The ML-estimated energy gap associated with ZrH$_9$Br$_2$N$_7$ is 3.39 eV.